Estimated by a model fitted to DFT

formula; theory; remark; work of separation (WoS) [J m-2]
NbB2(0001) covered by IrO2(100); estimated r²SCAN+rVV10; -; 5.4
cubic C(110) covered by LuPd(110); estimated r²SCAN+rVV10; this method failed a lab check: work of separation; 3.7
V2C(110) covered by Zr5Te6(11-20); estimated r²SCAN+rVV10; -; 2.99
Mg2NF(001) covered by TiRe(100); estimated r²SCAN+rVV10; this method failed a lab check: work of separation; 2.12
ZrB2(11-20) covered by Ta(110); estimated r²SCAN+rVV10; -; 4.78
Fm-3m LiF(100) on Fm-3m CeO2(110); estimated r²SCAN+rVV10; -; 0.64
P63/mmc Ti2InN(0001) on Pmmn Cu3Ge(001); estimated r²SCAN+rVV10; -; 4.01
ThOTe(001) covered by NiSb(10-11); estimated r²SCAN+rVV10; this method failed a lab check: work of separation; 0.99
Cu2CdGeTe4(103) covered by Ta4AlC3(0001); estimated r²SCAN+rVV10; this method failed a lab check: work of separation; 2.83
VNi3(101) covered by Cu3Sn(021); estimated r²SCAN+rVV10; -; 3.84
As2Te3(100) covered by Au(100); estimated r²SCAN+rVV10; this method failed a lab check: work of separation; 0.73
RbLuSe2(10-14) covered by LaScO3(111); estimated r²SCAN+rVV10; -; 0.81
Tm(10-11) covered by Ho(10-10); estimated r²SCAN+rVV10; -; 2.31
B6As(0001) covered by Na2Te(111); estimated r²SCAN+rVV10; -; 0.72
R-3m RbTmS2(10-11) on R-3m KLuS2(10-11); estimated r²SCAN+rVV10; -; 1.16
Ti3B4(001) covered by Au(100); estimated r²SCAN+rVV10; -; 3.32